Machine-learning estimates, not calculations

monoclinic HfO2, Ti on Hf's site next to W on Hf's site
functional: ML-estimated HSE06
pair binding energy for a Fermi level at the host's own trapped hole's level: 0.02 eV